Formula, Symmetry, Theory, Result
Ca2Pd2Tl3, C2/m, ML-r2SCAN, bulk modulus 56 GPa
monoclinic SbW3O6, Pc, ML-r2SCAN+U, estimated band gap 0.00 eV